Learned estimates of DFT results for possibly hypothetical materials:

When V$_\text{B}$ in monoclinic Na$_{2}$B$_{2}$S$_{7}$ [C2/c] (at the chemical potential limit most favorable to the defect) is calculated with ML-r2SCAN with HSE06 band edges (remark: further charges may be stable), the defect formation enthalpy with the Fermi energy at midgap is 1.13 eV.

When Ac$_\text{Sn}$ in monoclinic Ac$_{3}$CuSnS$_{7}$ [P2/c] (at the chemical potential limit most favorable to the defect) is calculated with ML-r2SCAN with HSE06 band edges (remark: further charges may be stable), the defect formation enthalpy with the Fermi energy at midgap is 1.79 eV.

When Cu$_\text{Co}$ in orthorhombic CoAl$_{4}$Sb$_{5}$ [Imm2] (at the chemical potential limit most favorable to the defect) is calculated with ML-r2SCAN+rVV10 with HSE06 band edges (remark: further charges may be stable), the defect formation enthalpy with the Fermi energy at midgap is 0.32 eV.

We ran ML-r2SCAN with HSE06 band edges on C on Si's site in Ba3CaSi2 [Ibam] (in the growth that favours it most) (remark: further charges may be stable) and found that its defect formation enthalpy with the Fermi energy at midgap is 2.10 eV.